formula	space group	case	theory	result
PuLiKO3	No. 11	neutral oxygen vacancy	ML-r²SCAN	net moment change per monovacancy (ΔM_vac) 1.531 Bohr magnetons
RhAlY2O6	No. 225	-	ML-r²SCAN	estimated V(dE_g/dV) -3.91 eV
CrSb (10-11) [P6_3/mmc] on a SrPd5 (10-10) [P6/mmm] substrate	-	-	ML-r²SCAN+rVV10	contact potential -1.71 eV
BeRb2Cs2Sb2	No. 166	-	ML-r²SCAN with spin–orbit coupling	spin splitting of the valence band 0.00 meV
Ag2Ga9K9Te4P10	No. 82	-	ML-r²SCAN+rVV10 shifted to the HSE06 gap	birefringence at a wavelength of 589 nm 0.144
YbLuCaSrO6	No. 2	-	ML-r²SCAN shifted to the HSE06 gap	birefringence at a wavelength of 589 nm 0.082
Ru3PtAl4	R3	-	ML-r²SCAN	633 nm reflectance 45.7 %
BiZnCoHf2	No. 123	-	ML-r²SCAN+rVV10	transverse wave speed c_T 2.11 km s⁻¹